These calculated values have been blurred a little, so none is exact.

[approximate r2SCAN (VASP, relaxed)] The segregation energy from the bulk for S for Ge in plane 2 (site 3, with 1 Ge and 3 Si as neighbours) at a contact of amorphous Ti0.33(Si,Ge)0.67 on Si0.5Ge0.5, sample 1 is -0.66 eV.
For reference, the approximate HSE06 + spin-orbit coupling segregation energy from the bulk for As_Si at the a-Co0.50Si0.50/Si contact (sample 1, plane 2, site 2, neighbours: 1 Co, 4 Si) is -0.83 eV.
For the segregation energy from the bulk of interstitial S in the amorphous film of an a-Ti0.50Si0.50/Si contact (site 2, 1 Ti and 4 Si neighbors, sample 1), approximate r2SCAN (VASP, relaxed, force limit: 0.02, k points: 4) yields about -2.31 eV.
When In substituting for Ge in plane 3 (site 3, 2 Ge and 2 Si neighbors) at the a-Ti0.50(Si,Ge)0.50/Si0.5Ge0.5 interface, sample 3 is treated with approximate r2SCAN (VASP, relaxed), the segregation energy from the bulk is about -0.2 eV.
In approximate r2SCAN (VASP, relaxed, k points: 4), the segregation energy from the bulk associated with substitutional Ga on Si site 1 of plane 4, with 4 Si nearest neighbors, in sample 6 of an amorphous Ti0.50Si0.50 contact to Si is -0.18 eV.
Evaluating the segregation energy from the bulk for In for Si in plane 4 (site 1, with 4 Si as neighbours) at a contact of amorphous Ti0.33Si0.67 on Si, sample 2 with approximate HSE06 + spin-orbit coupling gives -0.2 eV.
With the approximate r2SCAN (VASP, relaxed) functional, the segregation energy from the bulk for Ga for Si in plane 2 (site 2, with 1 Ti and 4 Si as neighbours) at a contact of amorphous Ti0.50Si0.50 on Si, sample 7 works out to -0.90 eV.
The approximate HSE06 + spin-orbit coupling data give the segregation energy from the bulk for wide sample 3 of the Si/amorphous Ti0.50Si0.50 junction with Si replaced by Se at site 2 of the film (coordination shell of 4 Ti and 2 Si) as -2.27 eV.
